According to ML-r2SCAN+rVV10, PNH2F2 (P1) has a CBM effective mass of 1.30 mₑ. At the ML-r2SCAN+rVV10 level, NiLi2OF2 (P4/nmm) shows a CBM effective mass of 4.0 mₑ. According to ML-r²SCAN, Mo3ThCs2O12 (C2/c) has a CBM effective mass of 6.3 mₑ. According to ML-r2SCAN+U, CoFeNb2AsO9 (Cc) has a CBM effective mass of 2.62 mₑ. According to ML-r²SCAN, VY7La12Sr2O33 (P1) has a CBM effective mass of 33 mₑ. At the ML-r2SCAN+rVV10 level, NaI2 (P-1) shows a CBM effective mass of 0.93 mₑ. According to ML-r²SCAN, InCdBeCsF8 (P-1) has a CBM effective mass of 0.66 mₑ. According to ML-r2SCAN+rVV10, BaI2·6H2O (P321) has a CBM effective mass of 0.38 mₑ. At the ML-r²SCAN level, SrAg2F6 (P21/m) shows a CBM effective mass of 14.1 mₑ. At the ML-r2SCAN+rVV10 level, C7H5N5 (I4/mmm) shows a CBM effective mass of 4.3 mₑ. According to ML-HSE06 with spin-orbit coupling where it matters, over all directions, TaMg2N3 (Cmc21) has a CBM effective mass of 0.87 mₑ. According to ML-r2SCAN+rVV10, Ba2GeTe2S2 (P21/m) has a CBM effective mass of 0.49 mₑ.